# Approximate values from a learned model for real and hypothetical materials (not simulated directly)

Calculations on the BaZr0.25Ti0.75O3/KTaO3 heterojunction on SrTiO3(001) with an ML model of a dielectric-dependent hybrid + SOC (remark: this method failed a lab check) yield a barrier height for electrons going from BaZr0.25Ti0.75O3 to KTaO3 of 0.1 eV.
Calculations on Al-B-Si-O-N glass (cation ratio Al:B:Si = 51:27:22, N/(N+O) = 0.43) with ML-r²SCAN+rVV10 (remark: a learned potential made the glass) yield a density of 2.8 g/cm^3.
Calculations on the BiSe2(100)/MgI2(0001) interface with ML-r²SCAN+rVV10 (remark: this method failed a lab check) yield an interfacial work of separation of 0.2 J/m^2.
With ML-r2SCAN, we obtain for Ca3Si2SnCO10 (space group P4mm) a mh of 2.3 mₑ.
With ML-r2SCAN, we obtain for an amorphous SiO2/HfO2 stack with an oxide layer whose cations are 50% niobium and 50% vanadium (remark: a learned potential made the glass; this method failed a lab check; the HfO2 is largely crystalline) a threshold voltage shift of -0.27 V.
With ML-r²SCAN+rVV10 with HSE06 band edges, we obtain for the CuAl(001)/PbSe(110) contact (remark: this method failed a lab check) a φBn of -0.3 eV.
With ML-r²SCAN+rVV10, we obtain for BrGe17H10NO3 (space group P-1, #2) a mh of 1.1 mₑ.
With ML-r²SCAN with HSE06 band edges, we obtain for Se on S's site in Zn2SeS (space group P-4m2) (in the growth that favours it most) (remark: further charges may be stable) a ΔHf (EF = E_VBM + Eg/2) of 0.0 eV.
Calculations on the CuAu(101)/C-terminated antiperovskite-type Ti3AlC(001) interface with ML-r²SCAN+rVV10 (remark: this method failed a lab check) yield an interfacial work of separation of 2.9 J/m^2.
Calculations on the gold–vanadium anti-site defect pair in Au2NbS4V (space group P-3m1, #164) (charge: 0) with ML-r2SCAN yield a swap energy ΔE_swap for two nearby atoms of 3.6 eV.
Calculations on amorphous In43Ge35Sn22 oxide with ML-r²SCAN+rVV10 (remark: a learned potential made the glass) yield an energy of formation of -1.8 eV/atom.
With ML-r²SCAN+rVV10, we obtain for two-layer Pb3Bi2Se6 (remark: this method failed a lab check) a work of adhesion of 0.31 J/m^2.